Neither calculated nor measured, every value below is a machine-learned model's estimate of what the named method would find. Some random noise has been added.

Question: For N at an interstitial site as a nearest neighbour of C at an interstitial site in SiGe, what is the binding energy (energy released when two neutral defects form a neutral pair) in surrogate HSE06? Answer: 2.4 eV.
Density functional theory with surrogate HSE06 puts the neutral-pair binding energy (positive when the pair is more stable than its separate neutral parts) for Ge containing F substituting for Ge and Ca occupying one Ge site as nearest neighbours at 3.51 eV.
The surrogate HSE06 functional places the pair binding energy (neutral charge states, negative if unbound) for Ge occupying one Si site next to Mn substituting for Si in Si (Fd-3m) at 0.2 eV.
Method: surrogate HSE06; property: incremental binding energy (separate cluster and interstitial minus the combined complex, all neutral); structure: an interstitial Zr atom trapped by the vacancy-centred Ga4V cluster in Si (Fd-3m); value: 2.12 eV.
Within the surrogate HSE06 approximation, the stepwise interstitial binding energy for the Pt interstitial trapped by a monovacancy with four Sb substituted in its first shell in Ge (Fd-3m) (remark: all defects neutral) takes the value about 1.7 eV.
In this work, the pair binding energy (neutral charge states, negative if unbound) for the nearest-neighbour pair of the Ru_i defect and the Co_Ge substitutional defect in SiGe at the surrogate HSE06 level is 1.57 eV.
Entry for Sb occupying one Si site directly beside a single Zn atom replacing Si in SiGe (F-43m): surrogate HSE06 neutral complex binding energy = about 1.2 eV.
Method: surrogate HSE06; property: full dissociation energy (cost of separating the cluster into a vacancy and individual dopants, all neutral); structure: a vacancy whose nearest neighbours include three N and one Zn in germanium; value: 6.2 eV.
Estimated total neutral-cluster binding energy for the dopant-decorated vacancy InAs3V in Ge (Fd-3m) (surrogate HSE06): 5.6 eV.
Evaluating the defect-defect binding energy for the Mg_Ge substitutional defect immediately neighbouring Cd on a host lattice site in Ge (Fd-3m) (remark: all defects neutral) with surrogate HSE06 gives 0.9 eV.
Property: trap binding energy (last interstitial only, all species neutral, positive if trapped); system: interstitial C added to a vacancy with three Al on neighbouring lattice sites in germanium; surrogate HSE06 value: about 5.7 eV.
Note on a vacancy whose nearest neighbours include four B in silicon after capturing an interstitial vanadium atom (remark: all defects neutral): binding energy of the added interstitial with surrogate HSE06 is 3.4 eV.
The interstitial trapping energy (energy before capture minus energy after, neutral charge states throughout) that surrogate HSE06 assigns to O at an interstitial site bound to a vacancy decorated with one Se on adjacent substitutional sites in Ge is about 1.2 eV.
